Estimated by a model fitted to DFT

Calculations on Zn on the Ga site beside W substituting for Ga in ZB GaAs with ML-estimated HSE06 yield a binding energy (positive if they attract) (W_Ga(0) + Zn_Ga(-1) → W_Ga–Zn_Ga(-1)) of 0.07 eV. Calculations on Hf on In's site next to a vacancy of In in cubic In2O3 with ML-estimated HSE06 (remark: shallow levels aren't counted) yield a +2/+1 thermodynamic level (from VBM) of 0.49 eV. With estimated HSE06, we obtain for the Li_Mg-Co_i pair in rock-salt MgO an association energy for Li_Mg(-1) + Co_i(+3) → Li_Mg–Co_i(+2) of 1.99 eV. With ML-HSE06, we obtain for Ag at a Mo site paired with As replacing a Mo atom in bulk 2H-MoS2 an energy gain upon Ag_Mo(-2) + As_Mo(-1) → Ag_Mo–As_Mo(-3) of -0.26 eV. With ML-estimated HSE06, we obtain for the S_O-Co_i complex in m-HfO2 a binding energy (positive if they attract) (S_O(+4) + Co_i(+2) → S_O–Co_i(+6)) of -1.38 eV. With ML-estimated HSE06, we obtain for Y at a site normally held by W paired with Cl substituting for S at nearest-neighbour distance in bulk 2H-WS2 a binding energy (positive if they attract) (Cl_S(+1) + Y_W(-1) → Cl_S–Y_W(0)) of 1.13 eV. Calculations on In on Si's site next to Y on Si's site in orthorhombic Si2N2O with surrogate HSE06 (remark: shallow levels aren't counted) yield a +1/0 thermodynamic level (from VBM) of 0.45 eV. With ML-HSE06, we obtain for a complex of the Cl-on-C substitution and Bi on the C sublattice at nearest-neighbour separation in 4H-SiC a binding energy evaluated at mid-gap of -0.56 eV. Calculations on a nearest-neighbor pair of an extra, interstitial Cr atom and substitutional F on the O sublattice in β-Ga2O3 with ML-estimated HSE06 (remark: shallow levels aren't counted) yield a ε(+3/+2) referenced to the valence band edge of 2.37 eV. With estimated r2SCAN, we obtain for the +2 state of interstitially diffusing Nb in SrTiO3 (tetragonal) a migration barrier of 2.03 eV. Calculations on As on the O sublattice and one Cu atom in an interstitial position on neighbouring sites in α-quartz SiO2 with ML-predicted HSE06 (remark: shallow levels aren't counted) yield a 0/-2 level relative to the VBM of 6.77 eV. Calculations on a complex of a Si_In substitution and Ti replacing an In atom in InGaZnO4 (space group P2/m) (an ordered alloy) with surrogate HSE06 yield a binding energy (positive if they attract) (Fermi level at the conduction band's bottom) of -0.11 eV. With ML-predicted HSE, we obtain for a complex of Ni in an interstitial position and vanadium in an interstitial position in C (space group Fd3̄m) (remark: shallow levels aren't counted) an ε(2+/+) − E_v of 1.09 eV. With surrogate HSE06, we obtain for the Fe_Al-Ti_Al complex in alpha-Al2O3 (space group R-3c) a binding energy of the neutral pair of 0.62 eV. Calculations on Li at an interstitial site next to vanadium at an interstitial site in ZnO with ML-predicted DFT-HSE06 yield a binding energy (isolated defects minus complex) for (Li(i)-vanadium(i))^3+ formed from Li(i)^+ + vanadium(i)^2+ of -0.79 eV. Calculations on the nearest-neighbour pair of the Li interstitial and one Li atom in an interstitial position in hexagonal La2O3 with surrogate HSE06 (remark: shallow levels aren't counted) yield a transition level below conduction band (+2/0) of 0.42 eV.